Estimated by a model fitted to DFT

compound, functional, remark, work of separation W_sep [J m⁻²]
hexagonal Ti₂InN(0001)/rhombohedral Ti₈C₅(01-15) interface, surrogate r²SCAN+rVV10, -, 4.04
tetragonal Ti₅Se₄(100)/cubic C(110) interface, surrogate r²SCAN+rVV10, this method failed a lab check: work of separation, 2.87
hexagonal YB₂(10-11)/tetragonal Zr₉S₂(001) interface, surrogate r²SCAN+rVV10, -, 2.93
SiC(100) (F-43m)/cubic Hg₃S₂Cl₂(100) interface, surrogate r²SCAN+rVV10, -, 2.55
monoclinic HfTe₃(001)/orthorhombic Hf₃AlN(021) interface, surrogate r²SCAN+rVV10, -, 1.8
orthorhombic YGe₃(001)/rhombohedral SmSI(0001) interface, surrogate r²SCAN+rVV10, this method failed a lab check: work of separation, 0.31
B2 PrCd(100)/rhombohedral YOF(0001) interface, surrogate r²SCAN+rVV10, this method failed a lab check: work of separation, 0.58
trigonal IrGe₄(0001)/hexagonal Ti₂InN(0001) interface, surrogate r²SCAN+rVV10, -, 4.27